Note: every value here is a machine-learned estimate of the named method's result; none was calculated or measured. Some random noise has been added.

Estimated HSE06 | a complex of a hafnium atom occupying a germanium lattice site and a barium atom occupying a germanium lattice site in zinc-blende Si0.5Ge0.5 (ordered alloy structure) | binding energy (positive if they attract) (between neutral defects) | 0.9 eV
Method: estimated HSE06; property: E_b (neutral pair from neutral constituents, positive = bound); structure: a defect pair of a substitutional N impurity at the Si site and a substitutional Zr impurity at the Si site in zincblende Si0.5Ge0.5 (ordered alloy); value: about 0.57 eV.
What does estimated HSE06 give for the trap binding energy (last interstitial only, all species neutral, positive if trapped) of the defect in diamond cubic Si (#227) made by adding one Ta atom in an interstitial position to the dopant-decorated vacancy ZnV? about 3.13 eV.
[estimated HSE06] The pairing energy (neutral defects, positive means attraction) for the W_Si-Mn_Si complex in diamond cubic silicon (Fd-3m) is 2.3 eV.
The estimated HSE06 data give the interstitial binding energy (relative to the existing neutral cluster and a distant neutral interstitial, positive if bound) for interstitial H bound to a monovacancy with four Si substituted in its first shell in diamond-cubic Ge (Fd-3m) as 1.71 eV.
Within estimated HSE06, the pair binding energy (neutral defects, energy cost of separating the pair) for In on Si's site next to interstitial Mn in diamond cubic Si (Fd-3m) comes to about 1.7 eV.
